A fitted model's guesses for known or invented materials.

Crystal & Symmetry & Case & Method & Remark & Result \\
\hline
Ni$_2$PtSi$_6$ & Immm, No. 71 & (010) surface plane & an ML model of the study of adsorption in HSE06 (starting from r2SCAN's structures) & - & adsorption energy of CO by HSE06 -0.70 eV \\
largely disordered BeMo on amorphous ZrO2 with 7 O/nm² between them & - & - & ML-r²SCAN & a learned potential made the glass; this method failed a lab check & effective work function 4.24 eV \\
Au$_2$N$_2$O$_2$PbSi & Pmn2$_1$, No. 31 & - & ML-HSE & - & formation energy -0.61 eV/atom \\
xenotime-type holmium arsenate & - & Hf-for-Ho substitution (Hf$_{\mathrm{Ho}}$) & ML-HSE & further charges may be stable; 4f levels left out & transition level above valence band (+1/0) 4.94 eV \\
Ba$_3$PdSn$_3$ & Cmcm, No. 63 & - & ML-r²SCAN & - & phonon-limited resistivity at 300 K 122 μΩ cm \\
largely disordered Tl3Mg on amorphous HfSiO4 & - & - & ML-r²SCAN & a learned potential made the glass & unrelaxed work of separation 0.77 J/m² \\
InS$_5$TaTl$_2$ & P-1, No. 2 & (10-1) surface plane & ML-r²SCAN & - & ionization energy 5.33 eV \\
InPdRh & Pnma, No. 62 & - & ML-r²SCAN & - & phonon-limited resistivity at 300 K 19.0 μΩ cm \\